These calculated values have been blurred a little, so none is exact.

In approximate r²SCAN, the Eb (solute–vacancy, positive = attractive) associated with vacancy-mediated vanadium diffusion on the Nb sublattice in bcc niobium metal (Im-3m) is about 0.17 eV.
The approximate r²SCAN value of the Eb (solute–vacancy, positive = attractive) for vacancy-mediated Mg diffusion on the Ti sublattice in hcp titanium (P63/mmc) is 0.1 eV.
The Eb (solute–vacancy, positive = attractive) obtained with approximate r²SCAN for vacancy-mediated Ru diffusion on the Ni sublattice in fcc nickel (Fm-3m) is about 0.0 eV.
The approximate r²SCAN Eb (solute–vacancy, positive = attractive) for vacancy-mediated Mn diffusion on the Ru sublattice in hcp ruthenium metal (P63/mmc) is 0.2 eV.
Checked the approximate r²SCAN Eb (solute–vacancy, positive = attractive) for vacancy-mediated Sn diffusion on the Ir sublattice in fcc iridium (Fm-3m) and got 0.42 eV.
Q: What is the approximate r²SCAN Eb (solute–vacancy, positive = attractive) for vacancy-mediated Si diffusion on the Ti sublattice in hcp titanium (P63/mmc)? A: about 0.1 eV.
Estimated Eb (solute–vacancy, positive = attractive) for Pt migration by the vacancy mechanism in Mo (Im-3m, bcc, on Mo's site, paired with a vacancy of Mo) (approximate r²SCAN): about 0.6 eV.
If approximate r²SCAN is used for Pd migration by the vacancy mechanism in Ta (Im-3m, bcc, on Ta's site, paired with a vacancy of Ta), the resulting Eb (solute–vacancy, positive = attractive) is about 0.25 eV.
At the approximate r²SCAN level, the Eb (solute–vacancy, positive = attractive) for vacancy-mediated Zr diffusion on the Ta sublattice in bcc tantalum metal (Im-3m) is about 0.58 eV.
For a system consisting of Ge migration by the vacancy mechanism in Nb (Im-3m, bcc, on Nb's site, paired with a vacancy of Nb), the approximate r²SCAN Eb (solute–vacancy, positive = attractive) is about 0.5 eV.
